Estimates for ideal, clean interfaces

When the Ir (111)/LiTaO3 (10−10) (lithium niobate type) interface is calculated with estimated r2SCAN+rVV10 (remark: this method failed a lab check: a work of adhesion's change between two substrates), the interfacial cleavage energy is 1.4 J m-2. We ran estimated r2SCAN+rVV10 on orthorhombic Cr3C2 (001) grown on monoclinic Ta2O5 (110) (remark: this method failed a lab check: work of separation) and found that its work of separation (WoS) is 2.3 J m-2. When cubic Nb (110) grown on tetragonal SnO2 (110) is calculated with estimated r2SCAN+rVV10 (remark: this method failed a lab check: work of separation), the work of separation (WoS) is 3.2 J m-2. When cubic MgAg (100) grown on tetragonal Ta2Si (101) is calculated with estimated r2SCAN+rVV10, the work of separation (WoS) is 2.6 J m-2.